ML estimates for possibly hypothetical materials

[ML-DFT (r2SCAN)] CrRh2Pt in P4/mmm: estimated bandgap = 0.0 eV
[ML-DFT (r2SCAN)] Hf3CuC in Cmcm: estimated bandgap = 0.0 eV
[ML-DFT (r2SCAN)] YWN3 in Ama2: estimated bandgap = 1.8 eV
[ML-r²SCAN+rVV10] Cu2InPdP3S in P1: estimated bandgap = 0.0 eV
[ML-DFT (r2SCAN)] Pt7Al12 in P-3m1: estimated bandgap = 0.0 eV
[ML-DFT (r2SCAN)] Y2RhAu3Pt4 in P-4m2: estimated bandgap = 0.0 eV
[ML-DFT (r2SCAN)] Ca2RhRu4B4 in Fmmm: estimated bandgap = 0.0 eV
[ML-r²SCAN+rVV10] RbEuSiS4 in P212121: estimated bandgap = 0.0 eV
[ML-DFT (r2SCAN)] ErTaFe5SiGe2 in P4/n (remark: 4f levels left out): estimated bandgap = 0.0 eV
[ML-r²SCAN+rVV10] Bi2SnSe4 in R-3m: estimated bandgap = 0.5 eV
[ML-r²SCAN+rVV10] KTl2SbBr6 in R3: estimated bandgap = 3.0 eV
[ML-DFT (r2SCAN)] Sc9Al3AgO13 in Cmcm: estimated bandgap = 0.0 eV